Surrogate-model predictions

Hf(0001)/RbAu(110) interface by ML-r²SCAN+rVV10 (remark: this method failed a lab check: work of separation) -> work of separation W_sep 1.84 J/m²
Nb₅Ge₃(110)/ZnTe(110) interface by ML-r²SCAN+rVV10 (remark: this method failed a lab check: work of separation) -> work of separation W_sep 1.82 J/m²
Ta₃B₂(100)/CoPt(100) interface by ML-r²SCAN+rVV10 -> work of separation W_sep 4.7 J/m²
Cu₃Au(111)/Fe₃O₄(111) interface by ML-r²SCAN+rVV10 -> work of separation W_sep 2.36 J/m²
Co₂MnGe(110)/Al(110) interface by ML-r²SCAN+rVV10 -> work of separation W_sep 3.42 J/m²
TiH₂(101)/Ir₃Si(110) interface by ML-r²SCAN+rVV10 -> work of separation W_sep 4.04 J/m²
TbHg(100)/CoCr₂O₄(100) interface by ML-r²SCAN+rVV10 (remark: this method failed a lab check: work of separation) -> work of separation W_sep 4.02 J/m²
AgLaOS(102)/CdSnAs₂(100) interface by ML-r²SCAN+rVV10 -> work of separation W_sep 0.59 J/m²
InBO₃(101̄4)/IrF₃(101̄4) interface by ML-r²SCAN+rVV10 -> work of separation W_sep 2.94 J/m²
CoGe(100)/Ti(0001) interface by ML-r²SCAN+rVV10 -> work of separation W_sep 4.44 J/m²
Co₂MnSi(111)/TiSi₂(021) [Cmcm] interface by ML-r²SCAN+rVV10 -> work of separation W_sep 4.43 J/m²
Hf₂S(0001)/Ag₂BaS₂(0001) interface by ML-r²SCAN+rVV10 (remark: this method failed a lab check: work of separation) -> work of separation W_sep 2.21 J/m²
Pd₅B₂(201)/ZrH₂(101) interface by ML-r²SCAN+rVV10 -> work of separation W_sep 2.71 J/m²
R-3m Sr3P2O8(0001) on Immm CsS(010) by ML-r²SCAN+rVV10 -> work of separation W_sep 0.27 J/m²
LuPd(100)/Sc₂C(011̄1) interface by ML-r²SCAN+rVV10 -> work of separation W_sep 2.41 J/m²
Y-terminated YB₂(112̄1) with a Cu(001) overlayer by ML-r²SCAN+rVV10 (remark: this method has passed no lab check, and failed one on pairs that react) -> work of separation W_sep 2.73 J/m²
Pnnm PtGe2(110) on Fm-3m VH2(110) by ML-r²SCAN+rVV10 -> work of separation W_sep 1.9 J/m²
Ir₄Si₅(001)/Pd₂B(110) interface by ML-r²SCAN+rVV10 -> work of separation W_sep 2.92 J/m²
Mo₂B(211)/Ni₃Se₂(101̄1) interface by ML-r²SCAN+rVV10 -> work of separation W_sep 2.96 J/m²
NbAs₂(001)/ZrN(100) interface by ML-r²SCAN+rVV10 -> work of separation W_sep 2.35 J/m²
Al₆Ge₅(101̄1)/InGaSb₂(100) [zincblende (110)] interface by ML-r²SCAN+rVV10 -> work of separation W_sep 1.12 J/m²
NaNO₃(101̄1)/Lu₂WO₆(100) interface by ML-r²SCAN+rVV10 -> work of separation W_sep 1.27 J/m²
TiSi(210)/AuZn(110) interface by ML-r²SCAN+rVV10 -> work of separation W_sep 2.22 J/m²
ScSb(100)/ErMg(100) interface by ML-r²SCAN+rVV10 -> work of separation W_sep 1.86 J/m²